Estimates, from a fitted model

For each compound: ML-estimated thermal conductivity κ [W/(m K)]; ML-estimated shear modulus μ [GPa]; ML-estimated volume per atom V₀ [Å³ per atom]; ML-estimated bulk modulus [GPa]
PrNaSe2 is 2.26, 23, 27.3, 38
W3RbI3Cl4 is 0.91, 7.2, 31.0, 15
BaZr2O5 is 3.07, 71, 14.39, 130
NdLi2Cs5F10 is 0.58, 13, 20.0, 28
Cu0.1In0.9Cr2Se4 is 1.86, 26, 22.1, 66
Mg2YAs2 (P-3m1, No. 164) is 5.1, 44, 22.8, 58
Bi1.92Sb0.08Se3 is 0.87, 19, 28.2, 40
Hg6Cd2Ce3 is 14.0, 24, 24.6, 64
Cd1.4P2Zn1.6 is 2.16, 29, 20.2, 68
InP0.89Sb0.11 is 13.0, 32, 26.3, 66
Ag5NaTe3 is 0.223, 11, 24.4, 40
Cu4Na2Te3 is 0.72, 13, 22.0, 38
AgBiSeTe is 0.462, 17, 27.1, 53
Ru3Bi4Hf3 is 2.27, 50, 21.1, 130
Bi2Te1.6913O0.1471Se1.1306I0.01 is 0.66, 19, 30.9, 41
SrPPbF11 is 0.88, 14, 14.90, 29
Re3S4Cl is 2.32, 19, 21.0, 26
CaSe2 is 2.13, 26, 25.4, 51
IrNiHo (F-43m, No. 216) is 11.2, 66, 16.39, 160
Sn2CdSm2 (P4/mbm, No. 127) is 11.6, 37, 26.7, 63
Au0.95Yb0.05BO3 is 8.2, 31, 12.04, 60
MoS3 is 7.9, 23, 19.76, 35
FeCu3 is 77, 51, 11.95, 140
Sc2CoS4 is 3.16, 34, 20.0, 80
PdP3 is 9.7, 57, 16.98, 120
Fe3Si2Te6 is 1.92, 16, 24.9, 33
AgRb3Te2 is 0.84, 6.3, 44.3, 15
ZnSnP1.51As0.49 is 3.86, 38, 23.1, 68
KGeNdO4 is 2.35, 38, 15.15, 80
PI5 is 0.79, 4.8, 41.4, 9
Tl2AgF3 is 0.52, 11, 19.14, 34
CoTaLaO is 6.3, 46, 17.39, 120